Estimates for ideal, clean interfaces

According to ML-r2SCAN+rVV10, RhTe(10-11) deposited on SrSn(010) has an interfacial work of separation of 1.4 J/m².

At the ML-r2SCAN+rVV10 level, NbTe4(111) deposited on HfIr3(111) shows an interfacial work of separation of 2.5 J/m².

At the ML-r2SCAN+rVV10 level, VIr3(100) deposited on LaGa2(0001) shows an interfacial work of separation of 4.2 J/m².

According to ML-r2SCAN+rVV10, the Ag(111)/MgCO3(10−14) interface (remark: this method failed a lab check: a work of adhesion's change between two substrates) has an interfacial work of separation of 0.5 J/m².

At the ML-r2SCAN+rVV10 level, the NiAl(110)/TaN-terminated Ta2N(10−11) interface (remark: this method has passed no lab check, and failed one on pairs that react) shows an interfacial work of separation of 2.6 J/m².

According to ML-r2SCAN+rVV10, Os(0001) deposited on BaHI(001) (remark: this method failed a lab check: work of separation) has an interfacial work of separation of 0.6 J/m².

According to ML-r2SCAN+rVV10, CoPt(001) deposited on LaCd(100) has an interfacial work of separation of 3.7 J/m².

At the ML-r2SCAN+rVV10 level, Im-3m Ir3Ge7(100) on I4/mmm NbPd3(001) shows an interfacial work of separation of 3.5 J/m².

According to ML-r2SCAN+rVV10, Co2MnSn(100) deposited on cubic ZrO2(111) (remark: this method failed a lab check: work of separation) has an interfacial work of separation of 1.8 J/m².

At the ML-r2SCAN+rVV10 level, YbIn(110) deposited on ZrGe(010) shows an interfacial work of separation of 1.9 J/m².

At the ML-r2SCAN+rVV10 level, Pm-3m Ca3PN(110) on P212121 ZnO2H2(001) shows an interfacial work of separation of 1 J/m².

At the ML-r2SCAN+rVV10 level, Mo2N(100) deposited on Pd3Te2(110) shows an interfacial work of separation of 2.5 J/m².

At the ML-r2SCAN+rVV10 level, IrO2(101) deposited on SrPd5(0001) shows an interfacial work of separation of 2.7 J/m².